Within ML-r²SCAN+rVV10, amorphous C42H45Hf13 at 2.194 g/cm³ (remark: a learned potential made the glass) is found to have a modulus of elasticity of 181 GPa.
amorphous indium-zirconium-arsenic-selenium (25 at.% In, 13 at.% Zr, 8 at.% As and 54 at.% Se) was studied in ML-r²SCAN+rVV10 (remark: a learned potential made the glass), where its modulus of elasticity equals 37 GPa.
Within ML-r²SCAN+rVV10, amorphous Zn-doped ZrO2 (5 cation % Zn) (remark: a learned potential made the glass) is found to have a modulus of elasticity of 139 GPa.
amorphous Hf47Ti39Zr14 oxide was studied in ML-r²SCAN+rVV10 (remark: a learned potential made the glass), where its modulus of elasticity equals 137 GPa.
Within ML-r²SCAN+rVV10, amorphous Ta-Ti-Bi-O (cation ratio Ta:Ti:Bi = 54:38:8) (remark: a learned potential made the glass) is found to have a modulus of elasticity of 95 GPa.
amorphous Al-Zr-Y-O (cation ratio Al:Zr:Y = 48:41:11) was studied in ML-r²SCAN+rVV10 (remark: a learned potential made the glass), where its modulus of elasticity equals 140 GPa.
amorphous Ge46Si23Ti20Sn11 oxide was studied in ML-r²SCAN+rVV10 (remark: a learned potential made the glass), where its modulus of elasticity equals 58 GPa.
Within ML-r²SCAN+rVV10, amorphous Zn-Ge-W-O (cation ratio Zn:Ge:W = 54:25:21) (remark: a learned potential made the glass) is found to have a modulus of elasticity of 65 GPa.